At the ML-r2SCAN+rVV10 level, LaCaAsTe in R3m shows an effective mass of electrons of 0.37 mₑ.
At the ML-r2SCAN+rVV10 level, BeSrBa₂O₄ in P1̄ shows an effective mass of electrons of 0.85 mₑ.
At the ML-r2SCAN meta-GGA level, C₁₈H₁₄N₄O₆Zn in P1̄ shows an effective mass of electrons of 7.6 mₑ.
According to ML-HSE06 with spin-orbit coupling where it matters, over all directions, C₂H₂N₁₀Rb₂ in P2₁/c has an effective mass of electrons of 7.3 mₑ.
According to ML-r2SCAN meta-GGA, Hf₃CaO₈ in P4₂/m has an effective mass of electrons of 1.67 mₑ.
At the ML-r2SCAN+rVV10 level, Ge₁₂H₂₈N₆NiO₆ in P1̄ shows an effective mass of electrons of 2.64 mₑ.
According to ML-r2SCAN+rVV10, TlScLiKBr₆ in C2 has an effective mass of electrons of 4.8 mₑ.
According to ML-r2SCAN meta-GGA, ZrHfAs₂O₉ in P4/mmm has an effective mass of electrons of 0.60 mₑ.
At the ML-r2SCAN+rVV10 level, MnMg₅Te₄Se₂ in Pnma shows an effective mass of electrons of 1.09 mₑ.
At the ML-r2SCAN+rVV10 level, LaSb₇W₈O₄₀ in P2₁ shows an effective mass of electrons of 3.2 mₑ.
At the ML-r2SCAN+U level, Be3(PO4)2 in C2/c shows an effective mass of electrons of 0.55 mₑ.
At the ML-r2SCAN meta-GGA level, Sn₃LaLi₄S₈ in P2₁ shows an effective mass of electrons of 1.30 mₑ.
According to ML-r2SCAN, without spin-orbit coupling, over all directions, MgMn6Sn2O9 in P212121 has an effective mass of electrons of 0.96 mₑ.
At the ML-r2SCAN+rVV10 level, InU₂KCs₄Cl₁₂ in P1̄ shows an effective mass of electrons of 5.3 mₑ.
At the ML-r2SCAN+rVV10 level, BeCaNa₂As₂ in Ibam shows an effective mass of electrons of 0.56 mₑ.
According to ML-r2SCAN meta-GGA, CaPdF4 in P21/c has an effective mass of electrons of 7.3 mₑ.
According to ML-r2SCAN meta-GGA, TaSnScO₆ in P4₂nm has an effective mass of electrons of 1.06 mₑ.
At the ML-r2SCAN meta-GGA level, Al₁₂Gd₁₂O₃₅ in Pm shows an effective mass of electrons of 12.1 mₑ.
At the ML-r2SCAN+rVV10 level, C8H12CdN8O4 in P21/c shows an effective mass of electrons of 8.0 mₑ.
According to ML-r2SCAN+rVV10, CdBaF₄ in I4₁/amd has an effective mass of electrons of 0.56 mₑ.
At the ML-r2SCAN meta-GGA level, Au₅O₁₀Se₂Cl₃ in C2/m shows an effective mass of electrons of 0.95 mₑ.
According to ML-r2SCAN+rVV10, InGa3(HoO3)4 in C2/c has an effective mass of electrons of 0.40 mₑ.
At the ML-r2SCAN meta-GGA level, ZrAl₈Ca₃O₁₆ in Cm shows an effective mass of electrons of 0.90 mₑ.
At the ML-r2SCAN+rVV10 level, C₂H₁₂ClTaNa₂O₈P₂ in P2₁/m shows an effective mass of electrons of 9.1 mₑ.